Sc6N5 (C2/m), neutral N vacancy
functional: ML-DFT (r2SCAN)
change of the net moment by a vacancy: 0.001 μB

Li11B4O16 (P-1), neutral O vacancy
functional: ML-DFT (r2SCAN)
change of the net moment by a vacancy: -0.065 μB

BaTiO3 (Imma), neutral O vacancy
functional: ML-DFT (r2SCAN)
change of the net moment by a vacancy: 0.015 μB

boron trioxide (B₂O₃) (C2/m), neutral O vacancy (V_O)
functional: ML-DFT (r2SCAN)
change of the net moment by a vacancy: -0.003 μB

Ti₃MoN₆ (Cmc2₁), neutral N vacancy (V_N)
functional: ML-DFT (r2SCAN)
change of the net moment by a vacancy: 0.726 μB

Zr₂BiP₂Rh (P6₃/mmc), neutral Bi vacancy (V_Bi)
functional: ML-DFT (r2SCAN)
change of the net moment by a vacancy: -0.002 μB

CuNiSnO₄ (Imma), neutral O vacancy (V_O)
functional: ML-DFT (r2SCAN)
change of the net moment by a vacancy: 0.000 μB

Rb₉SbTe₃ (Pm3̄m), neutral Rb vacancy (V_Rb)
functional: ML-r²SCAN+rVV10
change of the net moment by a vacancy: 0.576 μB

Cu₂SeS (R3m), neutral Cu vacancy (V_Cu)
functional: ML-DFT (r2SCAN)
change of the net moment by a vacancy: -0.001 μB

Hf₃ZrO₈ (I4̄2m), neutral O vacancy (V_O)
functional: ML-DFT (r2SCAN)
change of the net moment by a vacancy: -0.002 μB

Sr₂CaTeS₆ (C2/m), neutral S vacancy (V_S)
functional: ML-r²SCANh
change of the net moment by a vacancy: -0.002 μB

La₂CuSiO₆ (P2₁/c), neutral O vacancy (V_O)
functional: ML-DFT (r2SCAN)
change of the net moment by a vacancy: 0.022 μB